Surrogate-model predictions

1. 4H-silicon carbide, Mn(i)-N(i) associate: ML-predicted HSE06 (remark: shallow levels aren't counted) ε(+1/0) − E_v 1.88 eV